Compound, Space group, System, Theory, Remark, Transition level above valence band (+1/0) [eV]
orthorhombic Al2Ca5P6, Pbam, Se at the P position, ML-r2SCAN with HSE06 band edges, further charges may be stable, 0.9
tetragonal MoCu2Se4, I-42m, Se vacancy, ML-HSE06 hybrid DFT, further charges may be stable, 0.4
trigonal InGeO3, P-31m, F at the O position, ML-r2SCAN with HSE06 band edges, further charges may be stable, 2.7
triclinic W2Li2O7, P-1, Zn at the Li position, ML-HSE06 hybrid DFT, further charges may be stable, 3.9
orthorhombic Tl2CaS4, Pnma, Tl-on-Ca antisite defect, ML-DD-RSH-CAM, further charges may be stable, 1.1
orthorhombic Al4CaS7, Pmn21, Al-on-Ca antisite defect, ML-DD-RSH-CAM, further charges may be stable, 2.8
tetragonal Cr2VMg3GdO13, I41/amd, In at the Gd position, ML-HSE06 hybrid DFT, further charges may be stable, 0.5
tetragonal AlInN2, I-42d, Sn at the In position, ML-HSE06 hybrid DFT, further charges may be stable, 2.6
rhombohedral SnCaO3, R3c, Sn-on-Ca antisite defect, ML-DD-RSH-CAM, further charges may be stable, 4.7
monoclinic AmLaH4Cl2O4, C2, Nb at the H position, ML-HSE06 hybrid DFT, further charges may be stable, 2.2
orthorhombic Rb2S, Pmmm, Cl at the S position, ML-HSE06 hybrid DFT, further charges may be stable, 2.9
orthorhombic Mg2BO3F, Pnma, Si at the B position, ML-r2SCAN with HSE06 band edges, further charges may be stable, 3.4
Ba3ZnS4, P-43m, Li on Ba's site, ML-r2SCAN with HSE06 band edges, further charges may be stable, 0.7
triclinic Ga3ZnON3, P1, C at the O position, ML-r2SCAN with HSE06 band edges, further charges may be stable, 0.6
monoclinic WV2O8, Cm, interstitial H, ML-DD-RSH-CAM, further charges may be stable, 2.4
cubic NbKO3, -, O vacancy, ML-DD-RSH-CAM, further charges may be stable, 3.9